README: all listed values are machine-learned estimates of what the stated method would give and should not be cited as calculations or measurements. Some random noise has been added.

The surrogate HSE06 stepwise interstitial binding energy for the defect in Si (Fd-3m) made by adding one Nb atom in an interstitial position to the vacancy-dopant cluster P4V (remark: all defects neutral) is 1.85 eV.
For bixbyite Sc2O3 with one Ba atom in place of a host Sc atom sitting right next to the V_O defect (remark: all defects neutral), surrogate HSE06 gives the binding energy as about 5.0 eV.
The relaxed work of adhesion for the Ca(111)/Ti-ended 211 MAX-type Ti2AlC(0001) interface after the addition of S at a coverage of 1.57 ML (remark: this method has passed no lab check, and failed one on pairs that react), according to surrogate r2SCAN+rVV10, is 2.0 J/m².
In the surrogate HSE06 description of a pair of adjacent defects in germanium comprising Ba occupying one Ge site and an extra N atom between lattice sites (remark: all defects neutral), the binding energy is about 1.93 eV.
Question: For substitutional Cr on the B site paired with H substituting for N at nearest-neighbour distance in bulk hexagonal BN, what is the neutral-pair binding energy (positive when the pair is more stable than its separate neutral parts) in surrogate HSE06? Answer: 3.9 eV.
For Nb3Rh on SiGe(110) with Al at a site normally held by Si at the interface (remark: an idealized interface), we find the surrogate r2SCAN interface segregation energy (referenced to the dopant inside the semiconductor, negative if the best interface site attracts it) to be -1.35 eV.
The surrogate r2SCAN result for the segregation energy (final minus initial energy as the dopant leaves the semiconductor interior for the best interface site) of the K/Si(001) interface with substitutional Bi (remark: an idealized interface) is about -1.82 eV.
With the surrogate HSE06 functional, the binding energy (energy released when two neutral defects form a neutral pair) for Ta substituting for Ge adjacent to Sn substituting for Ge in Ge (Fd-3m) works out to 0.0 eV.
The film-substrate work of separation (including relaxation, with the impurity remaining on the surface where it is more stable) that surrogate r2SCAN+rVV10 assigns to a film of Cu(111) on Al2O3(0001) (corundum structure) with O at an areal density of 5.1 nm^-2 at the interface (remark: this method failed a lab check: a work of adhesion's change between two substrates) is 1.4 J/m2.
The predicted pair stabilization energy (energy saved by combining two neutral defects into a neutral complex) for Si (Fd-3m) with Ru on a host lattice site sitting right next to one vanadium atom in place of a host Si atom, using surrogate HSE06, is about 2.3 eV.
If surrogate HSE06 is used for the B interstitial held at the Ge4V complex in silicon, the resulting incremental binding energy (separate cluster and interstitial minus the combined complex, all neutral) is 6.5 eV.
Using surrogate r2SCAN, we find that the separation energy per unit area (after relaxation, impurity kept on the side that minimizes the energy) for Y(0001) on ZrO2(001) (tetragonal zirconia structure) with H at 1.25 monolayer coverage where the two meet (remark: not checked against measurements) is about 1.8 J/m².
What does surrogate HSE06 give for the total binding energy (energy released on assembling the neutral cluster from isolated neutral defects) of a vacant site bordered by three Bi and one N in substitutional positions in germanium? 6.3 eV.
